Within ML-r2SCAN with HSE06's shift, non-crystalline Zn0.67Al0.33O0.558N0.404 (remark: a learned potential made the glass; this method failed a lab check) is found to have an index of refraction at 633 nm of 2.117.
Within ML-HSE06+SOC, Hg0.3125Cd0.6875Se/In0.3125Ga0.6875As on InP(001) is found to have an estimated bandgap of Hg0.3125Cd0.6875Se of 0.72 eV.
Within ML-r2SCAN+rVV10, benchrotrene in P21/m, #11 is found to have a transverse contraction ratio of 0.299.
Mg2Pd4NiSn3 in P-4m2 was studied in ML-DFT-r2SCAN, where its cohesive energy including spin-orbit coupling equals 3.80 eV/atom.
Within ML-DFT-r2SCAN, a neutral Si vacancy in Pr3YSi4Ge4 in I41md (Si-rich) is found to have a formation energy of the unrelaxed defect of 0.477 eV.
Within ML-r2SCAN with HSE06 band edges, the interface between Nb3Ga2 and 4H-SiC (000-1) (remark: this method failed a lab check) is found to have a φ_Bp of 1.46 eV.
Within ML-DFT-r2SCAN, MoSi15C16 in Cm is found to have an energy of the lowest non-ferromagnetic order relative to the ferromagnetic state of -6 meV per magnetic atom.
Within ML-DFT-r2SCAN, AgSrMn4Se8 in F-43m is found to have a Fermi-level density of states of 0.417 per eV per atom.